Estimates for ideal, clean interfaces

According to ML-r²SCAN+rVV10, orthorhombic Nb5B6(010) deposited on zircon-type hafnium silicate (101) (remark: this method failed a lab check: work of separation) has a work of separation per unit area of 2.3 J m-2.
At the ML-r²SCAN+rVV10 level, cubic LiZn(100) deposited on hexagonal BaAg5(0001) shows a work of separation per unit area of 1.8 J m-2.
At the ML-r²SCAN+rVV10 level, cubic AuZn(110) deposited on rhombohedral RbLaSe2(10-14) (remark: this method failed a lab check: work of separation) shows a work of separation per unit area of 0.8 J m-2.
According to ML-r²SCAN+rVV10, L12 NbRh3(100) deposited on hexagonal ZrNi3(0001) has a work of separation per unit area of 4.6 J m-2.
At the ML-r²SCAN+rVV10 level, η′-Cu6Sn5(001) deposited on cubic zirconium carbide (100) shows a work of separation per unit area of 2.1 J m-2.
At the ML-r²SCAN+rVV10 level, cubic ZrMo2(110) deposited on zinc-blende aluminum antimonide (110) (remark: this method failed a lab check: work of separation) shows a work of separation per unit area of 2.8 J m-2.
At the ML-r²SCAN+rVV10 level, Fm-3m Pb(111) on Cmcm KCuO2(110) (remark: this method failed a lab check: work of separation) shows a work of separation per unit area of 0.5 J m-2.
At the ML-r²SCAN+rVV10 level, cubic NbRuSb(100) deposited on tetragonal InGaSb2(112) [zincblende (110)] shows a work of separation per unit area of 1.5 J m-2.
At the ML-r²SCAN+rVV10 level, rutile iridium oxide (110) deposited on tetragonal magnesium fluoride (100) (remark: this method failed a lab check: work of separation) shows a work of separation per unit area of 0.8 J m-2.
According to ML-r²SCAN+rVV10, hexagonal ZrNi3(0001) deposited on orthorhombic trinickel boride (010) has a work of separation per unit area of 4.7 J m-2.
At the ML-r²SCAN+rVV10 level, tetragonal pentatungsten trisilicide (110) deposited on silica(110) [I-42d] (remark: this method failed a lab check: work of separation) shows a work of separation per unit area of 2.1 J m-2.
At the ML-r²SCAN+rVV10 level, fcc aluminum(100) deposited on orthorhombic calcium chloride (100) (remark: this method failed a lab check: work of separation) shows a work of separation per unit area of 0.2 J m-2.
According to ML-r²SCAN+rVV10, titanium dioxide (110) [P42/mnm] deposited on cubic zinc diselenide (110) has a work of separation per unit area of 0.8 J m-2.
According to ML-r²SCAN+rVV10, I4/m Ba2CaWO6(110) on Pbcm CaNb2O4(100) has a work of separation per unit area of 1.6 J m-2.
At the ML-r²SCAN+rVV10 level, scandium(0001)/ditungsten carbide (101) (remark: this method has passed no lab check, and failed one on pairs that react) shows an interface separation energy of 4.4 J m-2.
At the ML-r²SCAN+rVV10 level, bcc tungsten(110) deposited on kagome CoSn(0001) shows a work of separation per unit area of 5.2 J m-2.